Compound, Functional, n-type Schottky barrier height [eV]
Nb(110) on BaO-ended BaTiO3(001) (cubic perovskite structure), ML-r²SCAN+rVV10 with HSE06 band edges, -0.06